Compound	Space group	Theory	Static permittivity
Sr3Y2UP6	C2/m, No. 12	ML-r2SCAN	24.0